Estimates from a network trained on simulations for possibly hypothetical materials (not calculations):

ML-r²SCAN+rVV10 gives HgH$_6$C$_4$N$_2$O$_6$ [I4$_1$/a, No. 88] a hole effective mass of 6.1 mₑ.